Task: estimate the ML-r2SCAN+U shifted to the HSE06 gap result for monoclinic CaMnF4 in P2, no. 3.
Answer: refractive-index anisotropy at 589 nm 0.0131

Q: What does ML-r2SCAN shifted to the HSE06 gap give for orthorhombic NaNO3 in Pnma, no. 62?
A: The refractive-index anisotropy at 589 nm is 0.237.

Q: What does ML-r2SCAN shifted to the HSE06 gap+SOC give for AgSbI4 in P21/c?
A: The refractive-index anisotropy at 589 nm is 0.42.

Q: What does ML-r2SCAN+rVV10 shifted to the HSE06 gap give for triclinic Ba6Sr4Se2S9 in P-1, no. 2?
A: The refractive-index anisotropy at 589 nm is 0.028.

Q: What does ML-r2SCAN shifted to the HSE06 gap+SOC give for triclinic C12H23NO6 in P1, no. 1?
A: The refractive-index anisotropy at 589 nm is 0.054.

Task: estimate the ML-r2SCAN+U shifted to the HSE06 gap result for trigonal Sr2OF2 in P-3m1, no. 164.
Answer: refractive-index anisotropy at 589 nm 0.0151

Q: What does ML-r2SCAN+rVV10 shifted to the HSE06 gap give for hexagonal K5AuSb2 in P63/mmc, no. 194?
A: The refractive-index anisotropy at 589 nm is 1.78.

Task: estimate the ML-r2SCAN+rVV10 shifted to the HSE06 gap result for BaSe2 in I4/mcm.
Answer: refractive-index anisotropy at 589 nm 0.50

Task: estimate the ML-r2SCAN+rVV10 shifted to the HSE06 gap result for LuTlTeSe in Cm.
Answer: refractive-index anisotropy at 589 nm 0.196

Q: What does ML-r2SCAN+U shifted to the HSE06 gap give for triclinic ZnPbSiO5 in P-1, no. 2?
A: The refractive-index anisotropy at 589 nm is 0.096.

Task: estimate the ML-r2SCAN shifted to the HSE06 gap result for rhombohedral K3PO3Se in R3c, no. 161.
Answer: refractive-index anisotropy at 589 nm 0.093

Q: What does ML-r2SCAN shifted to the HSE06 gap give for triclinic Na4NiP2S8 in P-1, no. 2?
A: The refractive-index anisotropy at 589 nm is 0.210.

Q: What does ML-r2SCAN shifted to the HSE06 gap give for Zn3B7Mo3O21 in P21?
A: The refractive-index anisotropy at 589 nm is 0.229.

Task: estimate the ML-r2SCAN+U shifted to the HSE06 gap result for Sr2MnSiO6 in P4/mmm.
Answer: refractive-index anisotropy at 589 nm 0.27

Q: What does ML-r2SCAN shifted to the HSE06 gap give for Zn16PdSn7O32 in C2/m?
A: The refractive-index anisotropy at 589 nm is 0.050.

Task: estimate the ML-r2SCAN+U shifted to the HSE06 gap result for triclinic Rb3HfScV4O12 in P-1, no. 2.
Answer: refractive-index anisotropy at 589 nm 0.45

Q: What does ML-r2SCAN+rVV10 shifted to the HSE06 gap give for triclinic C6F5NO5S in P-1, no. 2?
A: The refractive-index anisotropy at 589 nm is 0.44.

Q: What does ML-r2SCAN shifted to the HSE06 gap give for rhombohedral LiRa3TaO6 in R-3c, no. 167?
A: The refractive-index anisotropy at 589 nm is 0.0115.

Task: estimate the ML-r2SCAN shifted to the HSE06 gap result for triclinic Cs2SrV2O7 in P-1, no. 2.
Answer: refractive-index anisotropy at 589 nm 0.075

Q: What does ML-r2SCAN shifted to the HSE06 gap give for tetragonal K2Li14Si3O14 in P-4, no. 81?
A: The refractive-index anisotropy at 589 nm is 0.0055.

Task: estimate the ML-r2SCAN shifted to the HSE06 gap result for triclinic Ba4Ca6Cu5Mo5O30 in P-1, no. 2.
Answer: refractive-index anisotropy at 589 nm 0.145

Q: What does ML-r2SCAN+rVV10 shifted to the HSE06 gap give for AtH14C15SO in P-1?
A: The refractive-index anisotropy at 589 nm is 0.74.

Q: What does ML-r2SCAN+rVV10 shifted to the HSE06 gap give for triclinic C14H30P8O4Pt in P-1, no. 2?
A: The refractive-index anisotropy at 589 nm is 0.134.

Task: estimate the ML-r2SCAN shifted to the HSE06 gap+SOC result for trigonal BiGeTaSe6 in P-31c, no. 163.
Answer: refractive-index anisotropy at 589 nm 0.47

Task: estimate the ML-r2SCAN+rVV10 shifted to the HSE06 gap result for rhombohedral BaCaZr2Br12 in R-3, no. 148.
Answer: refractive-index anisotropy at 589 nm 0.0162

Q: What does ML-r2SCAN shifted to the HSE06 gap give for trigonal BaGaIO6 in P312, no. 149?
A: The refractive-index anisotropy at 589 nm is 0.027.

Q: What does ML-r2SCAN+rVV10 shifted to the HSE06 gap give for orthorhombic AgInIr2Se5 in Cmc21, no. 36?
A: The refractive-index anisotropy at 589 nm is 0.47.

Task: estimate the ML-r2SCAN+rVV10 shifted to the HSE06 gap result for triclinic Ba3Nd4Dy2S12 in P-1, no. 2.
Answer: refractive-index anisotropy at 589 nm 0.040

Task: estimate the ML-r2SCAN shifted to the HSE06 gap result for triclinic CaAgW2O8 in P-1, no. 2.
Answer: refractive-index anisotropy at 589 nm 1.42

Q: What does ML-r2SCAN+rVV10 shifted to the HSE06 gap give for Ca5NiSe4 in I4/mmm?
A: The refractive-index anisotropy at 589 nm is 0.52.

Q: What does ML-r2SCAN shifted to the HSE06 gap give for tetragonal BeGa2S4 in I-4, no. 82?
A: The refractive-index anisotropy at 589 nm is 0.0144.

Task: estimate the ML-r2SCAN shifted to the HSE06 gap result for monoclinic TiV2O7 in P21, no. 4.
Answer: refractive-index anisotropy at 589 nm 0.067